Surrogate-model predictions

{"formula": "HfO2", "sg": "Pca21, #29", "case": "(Sc_Hf–W_Hf) defect complex", "xc": "ML-estimated HSE", "remark": "shallow levels aren't counted", "(2-/4-) defect level above the top of the valence band [eV]": 5.28}
{"formula": "α-Al2O3", "case": "(As_Al–Ba_Al) defect complex", "xc": "estimated HSE", "remark": "shallow levels aren't counted", "(2+/+) defect level above the top of the valence band [eV]": 0.83}
{"formula": "3C-SiC", "sg": "F-43m, #216", "case": "interstitial Zr diffusion, charge state +1", "xc": "ML-r²SCAN", "migration barrier [eV]": 1.96}
{"formula": "monoclinic ZrO2", "sg": "P21/c", "case": "Sn on Zr's site next to Ta on Zr's site", "xc": "ML-estimated HSE", "remark": "shallow levels aren't counted", "(-/2-) defect level above the top of the valence band [eV]": 4.92}